Estimates from a network trained on simulations for known or invented materials (not first-principles results):

When SiSnTe4 in #122 is calculated with ML-r2SCAN+rVV10, the minimum lattice thermal conductivity is 0.290 W/m·K.